{"formula": "amorphous Ge49Se43S8", "xc": "ML-r2SCAN with HSE06's shift", "remark": "a learned potential made the glass; this method failed a lab check", "estimated Tauc gap [eV]": 0.9}
{"formula": "W40Ge28Se27Ga5 glass", "xc": "ML-r2SCAN with HSE06's shift", "remark": "a learned potential made the glass; this method failed a lab check", "estimated Tauc gap [eV]": 1.9}
{"formula": "Si0.71Y0.17B0.12O0.74N0.74 glass", "xc": "ML-r2SCAN with HSE06's shift", "remark": "a learned potential made the glass; this method failed a lab check", "estimated Tauc gap [eV]": 4.7}
{"formula": "Te41W28S20Sb11 glass", "xc": "ML-r2SCAN with HSE06's shift", "remark": "a learned potential made the glass; this method failed a lab check", "estimated Tauc gap [eV]": 1.3}
{"formula": "As54Te26Sb10Zn10 glass", "xc": "ML-r2SCAN with HSE06's shift", "remark": "a learned potential made the glass; this method failed a lab check", "estimated Tauc gap [eV]": 0.6}
{"formula": "SiO2-ZrO2-BaO glass (molar ratio 64:28:8)", "xc": "ML-r2SCAN with HSE06's shift", "remark": "a learned potential made the glass; this method failed a lab check", "estimated Tauc gap [eV]": 5.9}
{"formula": "Zn0.61Al0.21Si0.18O0.64N0.43 glass", "xc": "ML-r2SCAN with HSE06's shift", "remark": "a learned potential made the glass; this method failed a lab check", "estimated Tauc gap [eV]": 2.9}
{"formula": "amorphous Hf79Ti10La8Nb3 oxide", "xc": "ML-r2SCAN with HSE06's shift", "remark": "a learned potential made the glass; this method failed a lab check", "estimated Tauc gap [eV]": 4.4}
{"formula": "amorphous Ni53La22P17Na8 oxide", "xc": "ML-r2SCAN with HSE06's shift", "remark": "a learned potential made the glass; this method failed a lab check", "estimated Tauc gap [eV]": 4.7}
{"formula": "Sc0.71Si0.16Sr0.13O1.03N0.32 glass", "xc": "ML-r2SCAN with HSE06's shift", "remark": "a learned potential made the glass; this method failed a lab check", "estimated Tauc gap [eV]": 4.0}
{"formula": "amorphous Al56Zr18Hf16Si10 oxide", "xc": "ML-r2SCAN with HSE06's shift", "remark": "a learned potential made the glass; this method failed a lab check", "estimated Tauc gap [eV]": 5.6}
{"formula": "amorphous In3Se83Te14", "xc": "ML-r2SCAN with HSE06's shift", "remark": "a learned potential made the glass; this method failed a lab check", "estimated Tauc gap [eV]": 1.1}
{"formula": "Al2O3-WO3-ZrO2-SrO glass (molar ratio 37:46.6:12.3:4.1)", "xc": "ML-r2SCAN with HSE06's shift", "remark": "a learned potential made the glass; this method failed a lab check", "estimated Tauc gap [eV]": 4.3}
{"formula": "TeO2-SiO2-GeO2-Nb2O5 glass (molar ratio 36.6:30.4:28.3:4.7)", "xc": "ML-r2SCAN with HSE06's shift", "remark": "a learned potential made the glass; this method failed a lab check", "estimated Tauc gap [eV]": 4.1}
{"formula": "B2O3-CaO glass (molar ratio 38.9:61.1)", "xc": "ML-r2SCAN with HSE06's shift", "remark": "a learned potential made the glass; this method failed a lab check", "estimated Tauc gap [eV]": 6.6}
{"formula": "Ge51Se29Te20 glass", "xc": "ML-r2SCAN with HSE06's shift", "remark": "a learned potential made the glass; this method failed a lab check", "estimated Tauc gap [eV]": 0.5}
{"formula": "amorphous Si65Mg35 oxynitride with 41% N", "xc": "ML-r2SCAN with HSE06's shift", "remark": "a learned potential made the glass; this method failed a lab check", "estimated Tauc gap [eV]": 5.1}
{"formula": "amorphous As25Ge15Si15Te45", "xc": "ML-r2SCAN with HSE06's shift", "remark": "a learned potential made the glass; this method failed a lab check", "estimated Tauc gap [eV]": 0.8}
{"formula": "Si0.51B0.36Hf0.13O1.66N0.11 glass", "xc": "ML-r2SCAN with HSE06's shift", "remark": "a learned potential made the glass; this method failed a lab check", "estimated Tauc gap [eV]": 5.9}
{"formula": "Al0.84Si0.16O0.63N0.63 glass", "xc": "ML-r2SCAN with HSE06's shift", "remark": "a learned potential made the glass; this method failed a lab check", "estimated Tauc gap [eV]": 4.5}
{"formula": "amorphous Ge43Te29Se28", "xc": "ML-r2SCAN with HSE06's shift", "remark": "a learned potential made the glass; this method failed a lab check", "estimated Tauc gap [eV]": 0.6}
{"formula": "amorphous Ge31Si26Se29In14", "xc": "ML-r2SCAN with HSE06's shift", "remark": "a learned potential made the glass; this method failed a lab check", "estimated Tauc gap [eV]": 0.7}
{"formula": "amorphous Ta75La15Ti10 oxide", "xc": "ML-r2SCAN with HSE06's shift", "remark": "a learned potential made the glass; this method failed a lab check", "estimated Tauc gap [eV]": 4.6}
{"formula": "B2O3-MgO-Y2O3 glass (molar ratio 44.3:47.3:8.4)", "xc": "ML-r2SCAN with HSE06's shift", "remark": "a learned potential made the glass; this method failed a lab check", "estimated Tauc gap [eV]": 6.7}
{"formula": "amorphous La65Pb35 oxide", "xc": "ML-r2SCAN with HSE06's shift", "remark": "a learned potential made the glass; this method failed a lab check", "estimated Tauc gap [eV]": 2.9}
{"formula": "B0.63Y0.27Si0.1O1.13N0.28 glass", "xc": "ML-r2SCAN with HSE06's shift", "remark": "a learned potential made the glass; this method failed a lab check", "estimated Tauc gap [eV]": 5.2}
{"formula": "Si39As32Te29 glass", "xc": "ML-r2SCAN with HSE06's shift", "remark": "a learned potential made the glass; this method failed a lab check", "estimated Tauc gap [eV]": 1.0}
{"formula": "Mg0.85Zr0.15O0.77N0.26 glass", "xc": "ML-r2SCAN with HSE06's shift", "remark": "a learned potential made the glass; this method failed a lab check", "estimated Tauc gap [eV]": 3.5}
{"formula": "Se78Te16Ag6 glass", "xc": "ML-r2SCAN with HSE06's shift", "remark": "a learned potential made the glass; this method failed a lab check", "estimated Tauc gap [eV]": 0.9}
{"formula": "Ti32Ag26Se25Ga17 glass", "xc": "ML-r2SCAN with HSE06's shift", "remark": "a learned potential made the glass; this method failed a lab check", "estimated Tauc gap [eV]": 1.9}
{"formula": "amorphous Hf55Nb28Ba17 oxide", "xc": "ML-r2SCAN with HSE06's shift", "remark": "a learned potential made the glass; this method failed a lab check", "estimated Tauc gap [eV]": 4.6}
{"formula": "Al0.65Ti0.35O1.22N0.3 glass", "xc": "ML-r2SCAN with HSE06's shift", "remark": "a learned potential made the glass; this method failed a lab check", "estimated Tauc gap [eV]": 3.7}